# Estimates from a network trained on simulations for possibly hypothetical materials

[ML-DFT (r2SCAN)] cubic Be27TeS26 (F-43m): IR intensity summed over all modes = 17386 km/mol
[ML-r2SCAN and HSE06] hexagonal perovskite Ru2ZnBa3O9: IR intensity summed over all modes = 14259 km/mol
[ML-DFT (r2SCAN)] RbAcPdO3 (C2/m): IR intensity summed over all modes = 3548 km/mol
[ML-DFT (r2SCAN)] monoclinic Ca2TiO7Se2ClF (P2_1): IR intensity summed over all modes = 10351 km/mol
[ML-DFT (r2SCAN)] orthorhombic CdRb2O2 (Pbcn): IR intensity summed over all modes = 1724 km/mol
[ML-r2SCAN+rVV10 and r2SCAN] BaSrAuSb (F-43m): IR intensity summed over all modes = 916 km/mol
[ML-DFT (r2SCAN)] orthorhombic Ga2ZnSiN4 (Imm2): IR intensity summed over all modes = 7557 km/mol
[ML-r2SCAN+U and HSE06] hexagonal ScMo3O8H (P6_3mc): IR intensity summed over all modes = 16542 km/mol
[ML-r2SCAN+rVV10 and r2SCAN] TmAgTe2Se (P-3): IR intensity summed over all modes = 866 km/mol
[ML-r2SCAN+U+rVV10 and HSE06] triclinic Co5HfO12 (P-1): IR intensity summed over all modes = 17263 km/mol
[ML-DFT (r2SCAN)] orthorhombic Ag2Ac2SBr2O6 (Pnma): IR intensity summed over all modes = 7072 km/mol
[ML-DFT (r2SCAN)] tetragonal KMgZn2B2O6F (I4/mmm): IR intensity summed over all modes = 7653 km/mol
[ML-DFT (r2SCAN)] Zn2Y2O5 (R3m): IR intensity summed over all modes = 6126 km/mol
[ML-DFT (r2SCAN)] hexagonal Na2O2 (P-62m): IR intensity summed over all modes = 642 km/mol
[ML-DFT (r2SCAN)] Ba3Cr2Ag2TeO13 (Cm): IR intensity summed over all modes = 11579 km/mol
[ML-DFT (r2SCAN)] LiAg2AlF6 (Fm-3m): IR intensity summed over all modes = 2747 km/mol
[ML-r2SCAN+U and HSE06] Bi2SiO4 (Pnma): IR intensity summed over all modes = 7450 km/mol
[ML-DFT (r2SCAN)] tetragonal PdRuZr2Sb2 (I-42d): IR intensity summed over all modes = 2268 km/mol
[ML-DFT (r2SCAN)] triclinic Cr2Rb2O7 (P-1): IR intensity summed over all modes = 4101 km/mol
[ML-DFT (r2SCAN)] Lu2Si2O7 (C2/m): IR intensity summed over all modes = 9165 km/mol
[ML-DFT (r2SCAN)] monoclinic NbGaCa2O6 (P2_1/c): IR intensity summed over all modes = 12018 km/mol
[ML-r2SCAN and HSE06] monoclinic ZrSr3O5 (C2): IR intensity summed over all modes = 7205 km/mol
[ML-DFT (r2SCAN)] orthorhombic SnAg4U2Sr3O9 (Pbam): IR intensity summed over all modes = 13781 km/mol
[ML-DFT (r2SCAN)] MgCd2Te3 (Imm2): IR intensity summed over all modes = 967 km/mol